PrHf₂OsRhW₃ (space group R3m, rhombohedral) / ML-DFT (r2SCAN) / elastic shear modulus: 72 GPa
RhWCo₆ (space group P4/mmm, tetragonal) / ML-DFT (r2SCAN) / elastic shear modulus: 102 GPa
C₄H₇AlN₃O₆Ru (space group P1̄, triclinic) / ML-r²SCAN+rVV10 / elastic shear modulus: 12.6 GPa
BaSr₂AsN (space group P4/mmm, tetragonal) / ML-r²SCAN+rVV10 / elastic shear modulus: 37.7 GPa
Mo₂Pt₆P₃ (space group R32, rhombohedral) / ML-DFT (r2SCAN) / elastic shear modulus: 59 GPa
TaVMn₂ (space group P4/mmm, tetragonal) / ML-DFT (r2SCAN) / elastic shear modulus: 123 GPa
Mg5Cu3Sb4O18 (space group P-1) / ML-r²SCAN+U / elastic shear modulus: 72 GPa
CaMnSnO4 (space group Imma) / ML-r²SCAN+U / elastic shear modulus: 34.2 GPa
Nb5N4 (space group P321) / ML-DFT (r2SCAN) / elastic shear modulus: 156 GPa
B₂WO₆ (space group R3̄m, rhombohedral) / ML-r²SCAN+U / elastic shear modulus: 33.0 GPa
K₂S₂O₆ (space group P321, trigonal) / ML-r²SCAN+rVV10 / elastic shear modulus: 10.5 GPa
HfTiZn₉FeRh₃ (space group P4mm, tetragonal) / ML-r²SCAN+rVV10 / elastic shear modulus: 63 GPa